Calculated results with some random noise added

{"compound": "ZrSiO4", "system": "+2 state of diffusing Ca interstitials, zircon-type", "method": "approximate r2SCAN", "activation energy for migration (along [0 0 1]) [eV]": 0.48}
{"compound": "hexagonal La2O3", "system": "Hf on La's site next to Sr on La's site", "method": "approximate HSE06", "transition level below conduction band (-1/-2) [eV]": 0.56}